These calculated values have been blurred a little, so none is exact

{"compound": "rutile SnO2", "system": "F_O-N_O pair", "method": "approximate HSE06", "ε(+1/0) above the valence band maximum [eV]": 2.47}
{"compound": "polar orthorhombic HfO2", "system": "V_Hf vacancy", "method": "approximate HSE06", "remark": "v_Hf(0) can rearrange into a lower defect; the host may rearrange around v_Hf(0); the host may rearrange around v_Hf(-1); v_Hf can rearrange into a lower defect", "thermodynamic 0/-1 level above the valence band [eV]": 2.47}
{"compound": "monoclinic ZrO2", "system": "fluorine atom occupying an oxygen site next to substitutional titanium on the zirconium sublattice", "method": "approximate HSE06", "0/-1 thermodynamic level (from VBM) [eV]": 4.52}
{"compound": "InGaZnO4", "space_group": "P2/m", "system": "Al atom occupying a Ga site next to a F atom at an interstitial site, an ordered alloy", "method": "approximate HSE06", "remark": "Al_Ga–F_i(+1) can rearrange into a lower defect; Al_Ga–F_i can rearrange into a lower defect", "transition level above valence band (+2/+1) [eV]": -0.23}
{"compound": "beta-Si3N4", "system": "Mg_Si-Si_N pair", "method": "approximate HSE06", "thermodynamic charge transition level (+1/0) from the valence band [eV]": 3.07}
{"compound": "C-type Y2O3", "system": "F on O's site next to a vacancy of O", "method": "approximate HSE06", "remark": "F_O–v_O(-1) has rearranged away from the named sites", "transition level above valence band (-1/-2) [eV]": 5.28}
{"compound": "3C-SiC", "system": "single C atom replacing Si and one H atom in an interstitial position side by side", "method": "approximate HSE06", "ε(+1/0) − E_V [eV]": 0.76}
{"compound": "diamond cubic Si", "system": "nearest-neighbour pair of the Se-on-Si substitution and Au occupying one Si site", "method": "approximate HSE06", "transition level above valence band (+1/0) [eV]": 0.26}
{"compound": "wurtzite AlN", "space_group": "P63mc", "system": "B at a site normally held by Al and Ca occupying one Al site side by side", "method": "approximate HSE06", "energy of the 0/-1 transition above the valence band top [eV]": 1.91}
{"compound": "SiGe, ordered as zinc blende (the real alloy is random)", "system": "H interstitial paired with the Ge monovacancy at nearest-neighbour distance", "method": "approximate HSE06", "remark": "v_Ge–H_i(-1) can rearrange into a lower defect; v_Ge–H_i(-2) can rearrange into a lower defect", "transition level above valence band (-1/-2) [eV]": 1.26}
{"compound": "hexagonal La2O3", "space_group": "P-3m1", "system": "V_La vacancy", "method": "approximate HSE06", "remark": "the host may rearrange around v_La(-1)", "-1/-3 level, VBM-referenced [eV]": 1.72}
{"compound": "alpha-quartz SiO2", "space_group": "P3221", "system": "Sn on Si's site next to interstitial Na", "method": "approximate HSE06", "+1/0 thermodynamic level (from VBM) [eV]": 4.82}
{"compound": "cuprite Cu2O", "system": "H interstitial", "method": "approximate HSE06", "remark": "the host may rearrange around H_i(-1)", "E(0/-1) − E_VBM [eV]": 2.01}